Estimates for ideal, clean interfaces

estimated r²SCAN+rVV10 gives HoNiSb(110) [F-43m] covered by KF(100) [Fm-3m] an interface separation energy of 0.6 J/m². estimated r²SCAN+rVV10 predicts that the TiAl(101)/ZrSi(111) (FeB structure) interface (remark: this method has passed no lab check, and failed one on pairs that react) has a work of interfacial separation per unit area of 2.78 J/m². estimated r²SCAN+rVV10 predicts that GaSb(111)A [F-43m] covered by Ge2Sb2Te5(0001) [P-3m1] has an interface separation energy of 0.45 J/m². estimated r²SCAN+rVV10 predicts that NiAl(110) [Pm-3m] covered by Bi3Se4(0001) [R-3m] has an interface separation energy of 1.16 J/m². estimated r²SCAN+rVV10 predicts that Fm-3m Pt(111) on Fd-3m Lu2Sn2O7(110) (remark: this method failed a lab check: work of separation) has an interface separation energy of 1.31 J/m². estimated r²SCAN+rVV10 predicts that ThOS(001) [P4/nmm] covered by GaAs(111)B [F-43m] has an interface separation energy of 0.52 J/m². estimated r²SCAN+rVV10 predicts that B13C2(0001) [R-3m] covered by Pd3B(010) [Pnma] has an interface separation energy of 3.64 J/m². estimated r²SCAN+rVV10 gives XeF3(10-1) [P2_1/c] covered by PbSe(111) [Fm-3m] an interface separation energy of 1.49 J/m².